{"formula": "La₃PtSe₂", "sg": "Immm, orthorhombic", "xc": "ML-HSE06", "estimated band-gap energy [eV]": 0.00}